Compound	Space group	Method	Hole mass [m_e]
orthorhombic gadolinium platinum fluoride (GdPtF₇)	Fmm2	ML-r²SCAN	7.9
C15H11ClO	P-1	ML-r2SCAN+rVV10	7.7
monoclinic C₆H₅FN₂O₂	P2₁/c	ML-r2SCAN+rVV10	7.0
monoclinic Rb₃SiSe₃	C2/m	ML-r2SCAN+rVV10	1.68